Machine-learning estimates, not calculations

At the ML-estimated HSE06 level, the (As$_{\mathrm{Si}}$–F$_{\mathrm{Si}}$) defect complex in diamond cubic silicon shows a pairing energy (As$_{\mathrm{Si}}^{•}$ + F$_{\mathrm{Si}}$′ -> (As$_{\mathrm{Si}}$–F$_{\mathrm{Si}}$)$^{×}$, isolated defects minus complex) of 1.67 eV.

At the ML-HSE06 level, the (F$_{\mathrm{N}}$–Ge$_{\mathrm{B}}$) defect complex in c-boron nitride shows a pairing energy (F$_{\mathrm{N}}$′ + Ge$_{\mathrm{B}}$′ -> (F$_{\mathrm{N}}$–Ge$_{\mathrm{B}}$)′′, isolated defects minus complex) of 4.1 eV.

According to surrogate HSE06, the (Va$_{\mathrm{O}}$–Cr$_{\mathrm{i}}$) defect complex in monoclinic hafnium oxide has a pairing energy (Va$_{\mathrm{O}}^{••}$ + Cr$_{\mathrm{i}}^{•••}$ -> (Va$_{\mathrm{O}}$–Cr$_{\mathrm{i}}$)$^{•••••}$, isolated defects minus complex) of -0.94 eV.

According to ML-HSE06, a defect pair of Si-site Al and the vanadium interstitial in alpha-quartz silica (space group P3$_{2}$21, trigonal) has a pairing energy (neutral defects, isolated defects minus complex) of 5.62 eV.

According to estimated HSE06, C on N's site next to interstitial Cu in wurtzite GaN (space group P63mc) has a pairing energy (C$_{\mathrm{N}}^{×}$ + Cu$_{\mathrm{i}}^{••}$ -> (C$_{\mathrm{N}}$–Cu$_{\mathrm{i}}$)$^{••}$, isolated defects minus complex) of 0.81 eV.

At the surrogate HSE06 level, P on Cu's site next to W on Cu's site in Cu2O (space group Pn-3m) shows a pairing energy (P$_{\mathrm{Cu}}^{×}$ + W$_{\mathrm{Cu}}^{•}$ -> (P$_{\mathrm{Cu}}$–W$_{\mathrm{Cu}}$)$^{•}$, isolated defects minus complex) of 0.4 eV.

At the ML-predicted HSE06 level, Cd on Si's site next to interstitial H in beta-Si3N4 (space group P63/m) shows a pairing energy (Cd$_{\mathrm{Si}}$′′ + H$_{\mathrm{i}}$′ -> (Cd$_{\mathrm{Si}}$–H$_{\mathrm{i}}$)′′′, isolated defects minus complex) of -0.79 eV.

According to ML-estimated HSE06, C on F's site next to Si on Ca's site in CaF2 (space group Fm-3m) has a pairing energy (C$_{\mathrm{F}}$′′ + Si$_{\mathrm{Ca}}$′ -> (C$_{\mathrm{F}}$–Si$_{\mathrm{Ca}}$)′′′, isolated defects minus complex) of 1.82 eV.

At the ML-predicted HSE06 level, Sb on Zr's site next to Y on Zr's site in monoclinic ZrO2 (space group P21/c) shows a pairing energy (Sb$_{\mathrm{Zr}}^{•}$ + Y$_{\mathrm{Zr}}$′ -> (Sb$_{\mathrm{Zr}}$–Y$_{\mathrm{Zr}}$)$^{×}$, isolated defects minus complex) of 0.32 eV.

At the surrogate HSE06 level, the (La$_{\mathrm{Hf}}$–Va$_{\mathrm{Zr}}$) defect complex in ordered Hf$_{0.5}$Zr$_{0.5}$O$_{2}$ (space group Pc, monoclinic) (alloy with ordered site occupancy) shows a pairing energy (La$_{\mathrm{Hf}}$′ + Va$_{\mathrm{Zr}}$′′ -> (La$_{\mathrm{Hf}}$–Va$_{\mathrm{Zr}}$)′′′, isolated defects minus complex) of 0.59 eV.

According to ML-HSE06, the (Va$_{\mathrm{Si}}$–Cu$_{\mathrm{i}}$) defect complex in 4H-silicon carbide has a pairing energy (neutral defects, isolated defects minus complex) of 4.42 eV.

At the ML-HSE06 level, the (O$_{\mathrm{S}}$–Ti$_{\mathrm{W}}$) defect complex in 2H-tungsten disulfide shows a pairing energy (O$_{\mathrm{S}}^{×}$ + Ti$_{\mathrm{W}}$′′ -> (O$_{\mathrm{S}}$–Ti$_{\mathrm{W}}$)′′, isolated defects minus complex) of 0.29 eV.

At the ML-estimated HSE06 level, the (N$_{\mathrm{P}}$–C$_{\mathrm{i}}$) defect complex in zinc-blende gallium phosphide (space group F-43m, cubic) shows a pairing energy (Fermi level at the conduction band minimum, isolated defects minus complex) of 1.12 eV.

According to ML-estimated HSE06, the (Zr$_{\mathrm{Al}}$–C$_{\mathrm{i}}$) defect complex in α-alumina (space group R-3c, rhombohedral) has a pairing energy (Zr$_{\mathrm{Al}}^{•}$ + C$_{\mathrm{i}}^{•}$ -> (Zr$_{\mathrm{Al}}$–C$_{\mathrm{i}}$)$^{••}$, isolated defects minus complex) of 0 eV.

According to ML-predicted HSE06, the (Al$_{\mathrm{In}}$–O$_{\mathrm{In}}$) defect complex in InGaZnO$_{4}$ (IGZO) (space group P2/m, monoclinic) (alloy with ordered site occupancy) has a pairing energy (Al$_{\mathrm{In}}^{×}$ + O$_{\mathrm{In}}^{×}$ -> (Al$_{\mathrm{In}}$–O$_{\mathrm{In}}$)$^{×}$, isolated defects minus complex) of 0.41 eV.

At the ML-HSE06 level, the (Y$_{\mathrm{Sc}}$–Sc$_{\mathrm{i}}$) defect complex in cubic scandium oxide (space group Ia-3, cubic) shows a pairing energy (Y$_{\mathrm{Sc}}^{×}$ + Sc$_{\mathrm{i}}^{•••}$ -> (Y$_{\mathrm{Sc}}$–Sc$_{\mathrm{i}}$)$^{•••}$, isolated defects minus complex) of 0.26 eV.